However they are worded, all statements below give machine-learned estimates of the named method's results, not calculations or measurements. Some random noise has been added.

In ML-predicted r²SCAN, the interfacial segregation energy (energy at the preferred interface site, taking the semiconductor interior as zero) associated with the Ta interstitial at the interface between Cr and Ge(111) (remark: an idealized interface) is -2.6 eV.
For reference, the ML-predicted r²SCAN interfacial segregation energy for the TiC/Si(111) heterointerface hosting a single S interstitial (remark: an idealized interface) is -2.7 eV.
Our ML-predicted r²SCAN estimate of the dopant segregation energy for one Ta atom in an interstitial position at the junction of YB12 and Si(110) (remark: an idealized interface) is -2.1 eV.
Entry for a single Cu interstitial at the interface that SiGe(001) forms with Ir2Si (remark: an idealized interface): ML-predicted r²SCAN segregation energy (minimum dopant energy over interface sites minus its energy within the semiconductor) = -1.42 eV.
The ML-predicted r²SCAN dopant segregation energy (best interface site relative to the semiconductor interior, negative if the interface is preferred) for an extra N atom between lattice sites where a-Al2O3 meets Si(001) (remark: an idealized interface; a learned potential made the glass) is -1.3 eV.
Entry for Sn on the Si sublattice at the ZrW2/Si(110) interface (remark: an idealized interface): ML-predicted r²SCAN bulk-to-interface transfer energy (dopant energy at the best interface site minus that in the semiconductor) = about -0.3 eV.
At the ML-predicted r²SCAN level, the energy of segregation (dopant at the optimal interface site minus dopant in the semiconductor) for the Li_i defect at the interface of Si(111) with an overlayer of ScSi (remark: an idealized interface) is -0.2 eV.
Next is one W atom in an interstitial position at the interface of GdSi (FeB type) on SiGe(001) (remark: an idealized interface), where ML-predicted r²SCAN puts the best-site segregation energy at -4.0 eV.
